Rough figures, taken from calculations and perturbed at random

Formula  Space group  Case  Method  Remark  Result
HfZrO4  Pc  complex of Al in place of one Zr atom and Ta in place of one Hf atom, an ordered alloy  approximate HSE06  some electrons of Al_Zr–Ta_Hf(-3) may be the host's own  stabilization energy of the pair in Al_Zr(-1) + Ta_Hf(-2) → Al_Zr–Ta_Hf(-3) -0.3 eV
monoclinic HfO2  P21/c  Nb_Hf-O_i complex  approximate HSE06  Nb_Hf–O_i(+1) is lower with its parts further apart  energy released by the reaction Nb_Hf(+1) + O_i(0) → Nb_Hf–O_i(+1) -0.07 eV
zinc-blende BN  -  O on N's site next to a vacancy of B  approximate HSE06  -  binding energy (positive if they attract) (between neutral defects) 6.16 eV
theta-Al2O3  -  vacant Al site directly beside a vacancy left by a missing O atom  approximate HSE06  v_Al(-3) may not be converged  binding energy of the complex formed via v_Al(-3) + v_O(+2) → v_Al–v_O(-1) 4.26 eV
cubic Y2O3  Ia-3  nearest-neighbour pair of an extra O atom between lattice sites and one O atom in an interstitial position  approximate HSE06  O_i–O_i(-4) is lower with its parts further apart  fixed-charge binding energy for O_i(-2) + O_i(-2) → O_i–O_i(-4) -0.79 eV
hafnon (HfSiO4)  -  complex of substitutional B on the Si sublattice and Ti replacing a Hf atom  approximate HSE06  -  binding energy of the -1 complex 0.11 eV
wurtzite GaN  P63mc  complex of Ge occupying one Ga site and one P atom in place of a host N atom at nearest-neighbour separation  approximate HSE06  -  complex binding energy, Ge_Ga(+1) + P_N(0) → Ge_Ga–P_N(+1) 0.23 eV
α-quartz SiO2  -  C_O-Ge_Si complex  approximate HSE06  C_O–Ge_Si can rearrange into a lower defect  binding energy (positive if they attract) (C_O(0) + Ge_Si(0) → C_O–Ge_Si(0)) 0.64 eV
zinc-blende InP  -  Mg substituting for In immediately neighbouring Cd on the In sublattice  approximate HSE06  -  reaction energy gain for Cd_In(-1) + Mg_In(-1) → Cd_In–Mg_In(-2) -0.48 eV
bulk 2H-WS2  -  extra, interstitial hydrogen atom paired with a hydrogen atom at an interstitial site  approximate HSE06  -  binding energy associated with H_i(0) + H_i(0) → H_i–H_i(0) 2.63 eV
crystalline InGaZnO4, with Ga and Zn ordered in rows  -  single Ga vacancy and Al at a site normally held by Ga side by side  approximate HSE06  the host may rearrange around Al_Ga–v_Ga(0); Al_Ga–v_Ga can rearrange into a lower defect; the host may rearrange around v_Ga(0); v_Ga can rearrange into a lower defect  binding energy of the pair in charge state 0 0.21 eV
monoclinic ZrO2  P21/c  complex of one F atom in an interstitial position and substitutional Hf on the Zr site at nearest-neighbour separation  approximate HSE06  Hf_Zr–F_i can rearrange into a lower defect; F_i can rearrange into a lower defect  association energy for Hf_Zr(0) + F_i(-1) → Hf_Zr–F_i(-1) -0.54 eV
bixbyite In2O3  Ia-3  Ge substituting for In paired with a Mg atom occupying an In site  approximate HSE06  -  neutral-state association energy 2.66 eV
silicon  -  first-neighbour pair formed by interstitial H and a vacancy on the Si sublattice  approximate HSE06  -  neutral binding energy 2.47 eV
4H-SiC  -  nearest-neighbor pair of substitutional Ti on the Si sublattice and a Be atom occupying a Si site  approximate HSE06  -  binding energy of the -1 complex 0.2 eV
diamond-cubic Ge  -  nearest-neighbour pair of the Ge monovacancy and a single Bi atom replacing Ge  approximate HSE06  -  charge-conserving binding energy for Bi_Ge(+1) + v_Ge(-1) → Bi_Ge–v_Ge(0) 1.57 eV